Calculated results with some random noise added

## quartz (SiO2) (P3221, no. 154), B(Si)-Hf(Si) complex
approximate DFT-HSE06 results
(-1/0) level relative to the valence band maximum: 1.87 eV

## 4H-SiC (P63mc, no. 186), As(Si)-V(Si) complex
approximate DFT-HSE06 results
remark: As_Si–v_Si(+1) can rearrange into a lower defect; As_Si–v_Si can rearrange into a lower defect; v_Si can rearrange into a lower defect
pairing energy for Fermi energy at the valence band edge (> 0 is attractive): -0.23 eV

## HfO2 (Pca21), F on O's site next to Y on Hf's site
approximate DFT-HSE06 results
(0/+1) level relative to the valence band maximum: 0.32 eV

## zinc-blende InP (F-43m), O on P's site next to O on P's site
approximate DFT-HSE06 results
(0/+2) level relative to the valence band maximum: 0.4 eV

## Si, C(Si)-V(Si) complex
approximate DFT-HSE06 results
pairing energy for neutral defects (> 0 is attractive): 0.62 eV